{"compound": "Fe₁₂Ga₅In₁₀", "space_group": "Pm, monoclinic", "method": "ML-DFT-r2SCAN", "spin polarisation of current [%]": 58}
{"compound": "TaCo3Se4", "space_group": "P-43m", "method": "ML-DFT-r2SCAN", "spin polarisation of current [%]": -58}
{"compound": "Ni₆Fe₉Al₂", "space_group": "P2/m, monoclinic", "method": "ML-DFT-r2SCAN", "spin polarisation of current [%]": 77}
{"compound": "Mn₄HfSc", "space_group": "R3m, rhombohedral", "method": "ML-DFT-r2SCAN", "spin polarisation of current [%]": 27}